Estimates, from a fitted model

One useful number: Sb1.77Cr0.23Te3 has an ML-estimated total thermal conductivity of 1.7 W/m·K.
BaLiAlO3 (room temperature) — ML-estimated thermal conductivity: 2.03 W m⁻¹ K⁻¹
Does anyone have the ML-estimated thermal conductivity κ of Tm2CdSi3S10 handy?
It's 1.1 W/(m K).
material=InNi5As, property=ML-estimated heat conductivity, value=30.4 W/(m K)